Surrogate-model predictions

{"formula": "YB6(111) (Pm-3m)/Si(111) (Fd-3m)", "xc": "ML-estimated r2SCAN+rVV10", "remark": "this method failed a lab check: work of separation", "work of separation W_sep [J m-2]": 2.06}
{"formula": "Hf5Al3N(10-10) (P63/mcm)/Ti3B4(001) (Immm)", "xc": "ML-estimated r2SCAN+rVV10", "work of separation W_sep [J m-2]": 3.12}
{"formula": "Zr(0001) (P63/mmc)/Zr3Te(100) (I-4)", "xc": "ML-estimated r2SCAN+rVV10", "work of separation W_sep [J m-2]": 2.89}
{"formula": "Rh2P(110) (Fm-3m)/ZnGeN2(010) (Pna21)", "xc": "ML-estimated r2SCAN+rVV10", "remark": "this method failed a lab check: work of separation", "work of separation W_sep [J m-2]": 2.19}
{"formula": "FeAl6(001) (Cmcm)/AlGaN2(010) (Pmc21) [wurtzite (10-10)]", "xc": "ML-estimated r2SCAN+rVV10", "remark": "this method failed a lab check: work of separation", "work of separation W_sep [J m-2]": 2.25}
{"formula": "ZrS(001) (P4/nmm)/ScB12(100) (Fm-3m)", "xc": "ML-estimated r2SCAN+rVV10", "work of separation W_sep [J m-2]": 2.03}
{"formula": "CaNb2O4(100) (Pbcm)/BaSnO3(110) (Pm-3m)", "xc": "ML-estimated r2SCAN+rVV10", "work of separation W_sep [J m-2]": 1.72}
{"formula": "Fm-3m CoSi2(110) on Im-3m W(100)", "xc": "ML-estimated r2SCAN+rVV10", "work of separation W_sep [J m-2]": 4.89}
{"formula": "Pnma LaGaO3(001) on P-4m2 Ga2AsP(112) [zincblende (110)]", "xc": "ML-estimated r2SCAN+rVV10", "work of separation W_sep [J m-2]": 1.55}
{"formula": "Pm-3m YZn(110) on R-3m Sb2Te3(0001)", "xc": "ML-estimated r2SCAN+rVV10", "remark": "this method failed a lab check: work of separation", "work of separation W_sep [J m-2]": 1.73}
{"formula": "MoSi2(110) (I4/mmm)/ScPt3(110) (Pm-3m)", "xc": "ML-estimated r2SCAN+rVV10", "work of separation W_sep [J m-2]": 4.63}
{"formula": "Zn(0001) on Si-ended Mo5Si3(110) (W5Si3 structure)", "xc": "ML-estimated r2SCAN+rVV10", "remark": "this method has passed no lab check, and failed one on pairs that react", "work of separation W_sep [J m-2]": 1.82}
{"formula": "AlN(0001)B (P63mc)/SiC(111)A (F-43m)", "xc": "ML-estimated r2SCAN+rVV10", "work of separation W_sep [J m-2]": 7.13}
{"formula": "CaF2(110) (Fm-3m)/SrTiN2(001) (P4/nmm)", "xc": "ML-estimated r2SCAN+rVV10", "work of separation W_sep [J m-2]": 0.65}
{"formula": "AgCuS(110) (Cmcm)/AlP(100) (F-43m)", "xc": "ML-estimated r2SCAN+rVV10", "work of separation W_sep [J m-2]": 1.82}
{"formula": "BeO(10-10) (P63mc)/MoS2(0001) (R3m)", "xc": "ML-estimated r2SCAN+rVV10", "work of separation W_sep [J m-2]": 0.38}
{"formula": "Re(0001) on Ti-ended TiB2(0001) (aluminium diboride structure)", "xc": "ML-estimated r2SCAN+rVV10", "remark": "this method has passed no lab check, and failed one on pairs that react", "work of separation W_sep [J m-2]": 5.61}
{"formula": "Sn(110) (I41/amd)/HoTe(100) (Fm-3m)", "xc": "ML-estimated r2SCAN+rVV10", "work of separation W_sep [J m-2]": 1.22}
{"formula": "Nb(100) (Im-3m)/RbI(100) (Fm-3m)", "xc": "ML-estimated r2SCAN+rVV10", "remark": "this method failed a lab check: work of separation", "work of separation W_sep [J m-2]": 0.54}
{"formula": "Ir(111) (Fm-3m)/ZnGeO3(0001) (R-3)", "xc": "ML-estimated r2SCAN+rVV10", "remark": "this method failed a lab check: work of separation", "work of separation W_sep [J m-2]": 1.15}
{"formula": "La2O3(0001) (P-3m1)/LaNbO4(110) (C2/c)", "xc": "ML-estimated r2SCAN+rVV10", "work of separation W_sep [J m-2]": 1.1}
{"formula": "ZrC(100) (Fm-3m)/SiC2N4(100) (Pn-3m)", "xc": "ML-estimated r2SCAN+rVV10", "remark": "this method failed a lab check: work of separation", "work of separation W_sep [J m-2]": 1.15}
{"formula": "LaZn(110) (Pm-3m)/BeO(11-20) (P63mc)", "xc": "ML-estimated r2SCAN+rVV10", "remark": "this method failed a lab check: work of separation", "work of separation W_sep [J m-2]": 0.78}
{"formula": "MgAu(111) (Pm-3m)/Co2MnGa(110) (Fm-3m)", "xc": "ML-estimated r2SCAN+rVV10", "work of separation W_sep [J m-2]": 2.45}